Rough figures, taken from calculations and perturbed at random.

System: Br(i) migration in β-Ga2O3 (q=-1) (remark: In r2SCAN a form with the displaced host atom further from the guest, or the host further rearranged, lies up to 0.2 eV below the lowest compact form); functional: approximate r2SCAN; upper bound on the migration barrier (in all three dimensions): about 3.31 eV.
Here the electron barrier for R-3 MgPSe3(0001) with a P63/mmc TaS2(0001) overlayer (remark: this method failed a lab check: a barrier's change between two metals on one substrate) is given by approximate r2SCAN+rVV10 with HSE06 band edges as about 2.3 eV.
For the transition level below conduction band (+1/-2) of a pair made of F replacing O and a Sc-site vacancy in cubic O3Sc2 (Ia-3) (remark: the host may rearrange around F_O–v_Sc(+1)), approximate HSE06 yields about 4.50 eV.
For Mg on Al's site next to a vacancy of La in rhombohedral LaAlO3 (R-3c) (remark: the host may rearrange around Mg_Al–v_La(0)), the approximate HSE06 metastable transition level below conduction band (0/-1) is about 4.32 eV.
According to approximate r2SCAN, the free energy of segregation to grain boundaries for a solid solution of mercury in molybdenum at a temperature of 650 K equals -1.22 eV.
If approximate HSE06 is used for antimony substituted for germanium or silicon at the interface of Si0.5Ge0.5 grown on Si(001) (incorporated dose: 1.69x10^14 at/cm2) (remark: the alloy is an ordered stand-in), the resulting segregation energy (from the interior of Si) is about -0.03 eV.
Question: For a pair made of Ca replacing Al and a H interstitial defect in α-Al2O3, what is the metastable transition level above valence band (0/-1) in approximate HSE06? Answer: about 6.69 eV.
With exchange and correlation described by approximate HSE06+SOC, the shift of the electron barrier for the P-for-Si substitution in layer 1 of wide a-Ti0.50Si0.50/Si interface sample 9 (site 2, NN: 1 Ti + 4 Si) is about -0.05 eV.
The short answer is that the approximate HSE06 metastable transition level above valence band (-2/-3) for a pair made of N replacing O and Sr replacing Hf in HfZrO4 (hafnium zirconium oxide) (Pc, alloy with ordered site occupancy) is 2.34 eV.
For reference, the approximate HSE06+SOC shift of the electron barrier for the As_Si defect at film site 13 of Si/a-Ti0.50Si0.50 interface sample 6 (coordination environment: 6 Ti, 2 Si) is 0.0 eV.
For Ru(i) migration in AlN (aluminum nitride) (q=+1, unpaired electrons: 1) (remark: r2SCAN's barrier changed by +0.38 eV from the smaller supercell to the larger, so it may not be converged in the cell's size; The lowest form's or the saddle's largest moves, in the smaller cell and then in HSE06, add up to over 0.8 Å, so HSE06's value is less sure), approximate r2SCAN gives the upper bound on the migration barrier (in all three dimensions) as about 2.3 eV.
